HfSe2 monolayer on an Os(10-10) electrode | ML-r2SCAN+rVV10 with HSE06 band edges (remark: this method failed a lab check) | Schottky barrier Φn 0.35 eV
monolayer HfSe2 on NbSe2 | ML-r2SCAN+rVV10 with HSE06 band edges (remark: this method failed a lab check) | Schottky barrier Φn 0.88 eV
SnS monolayer on a NbSe2 electrode | ML-r2SCAN+rVV10 with HSE06 band edges (remark: this method failed a lab check) | Schottky barrier Φn 1.87 eV
WSe2 monolayer on a VSe2 electrode | ML-r2SCAN+rVV10 with HSE06 band edges (remark: this method failed a lab check) | Schottky barrier Φn 1.56 eV